ML estimates for materials that may not exist (not first-principles results):

ML-r2SCAN run on Ir8 Pb1 Pt3 Sr2 Zr2 in P4mm finished: optical reflectivity R at 650 nm = 58.4 %
ML-r2SCAN run on In9 Sr2 Y1 in P4/mmm finished: elastic constant C11 = 76 GPa